# Values estimated by a neural network for known or invented materials (not calculations)

[ML-HSE06 with spin-orbit coupling where it matters, over all directions] MgSiN2 (Pna21, #33): conduction-band effective mass = 0.4 m₀
[ML-r2SCAN+rVV10] Zr5H8C5N2O5 (P1, #1): conduction-band effective mass = 3 m₀
[ML-DFT-r2SCAN] Ag2InGaS4 (I-4, #82): conduction-band effective mass = 0.17 m₀
[ML-r2SCAN+rVV10] Al10Zn9Sb11P5 (P321, #150): conduction-band effective mass = 0.3 m₀